Estimates, from a fitted model

# ML-estimated band gap [eV]; ML-estimated formation enthalpy [eV per atom]; ML-estimated mean atomic volume [Å³]
Si9As8C3: 1.37 -0.13 18.23
KTaSe2O7: 4.52 -1.83 15.62
In2Rh(PO4)3: 2.71 -2.16 12.59
Rb0.9K2.1As: 0.85 -0.46 35.7
K2Mn3(SrS4)2: 1.51 -1.39 24.1
Cs3Tl5F14: 3.57 -2.23 19.62
Gd2Ti2Se2O5: 1.17 -3.07 15.88
La0.63Y0.37H3: 2.17 -0.61 10.69
orthorhombic ZnCu1.84Ag0.16SiS4 (Pmn21): 2.99 -0.70 18.36
La2Ti3PdO10 (I4/mmm): 2.19 -3.20 12.35
SrNb2P2O11: 3.46 -2.85 13.42
ZnGe0.2Ti0.8O3: 3.43 -2.53 10.43
TeS3: 1.99 0.00 25.9
In4Ag2Te7: 0.84 -0.34 33.2
Pb0.98Ba0.02Se: 0.25 -0.53 28.9
K2BaAs2S6: 2.59 -1.03 28.1
Fe0.85Ni0.15Se: 0.69 -0.38 18.08
BaY2Al2O7: 5.63 -3.65 12.32
Sn4Br2O3: 2.33 -1.28 22.7
TiAg8Te6: 0.51 -0.25 25.2
LiCdB0.99P0.01O3: 4.24 -2.19 10.86
Na2Al1.3Sb0.7GeS6: 2.78 -0.99 24.1
Rb2NbAgO4: 3.49 -2.03 20.3
orthorhombic PrScNiSe3 (Cmcm): 0.77 -1.64 21.4